Estimated by a model fitted to DFT

At the estimated HSE06 level, the Hf_Ga-V_N pair in wurtzite GaN (remark: shallow levels aren't counted) shows a (+2/+1) level measured from the valence band maximum of 2.14 eV. At the ML-predicted HSE06 level, the 1NN complex of an empty Hf lattice site with In substituting for Hf in polar orthorhombic HfO2 (remark: shallow levels aren't counted) shows a -3/-5 ionization level above the VBM of 2.19 eV. At the ML-predicted HSE06 level, a complex of La in place of one Zr atom and a Zr atom occupying an O site in m-ZrO2 (remark: shallow levels aren't counted) shows a (+5/+3) level measured from the valence band maximum of 2.36 eV. At the estimated HSE06 level, C in place of one Al atom next to Sc at an Al site in α-Al2O3 (remark: shallow levels aren't counted) shows a transition level above valence band (+3/+2) of 0.21 eV. According to ML-HSE06, the In_Si-Pt_Si pair in 3C-SiC (F-43m) (remark: shallow levels aren't counted) has a location of ε(-1/-2) above the valence band edge of 1.59 eV.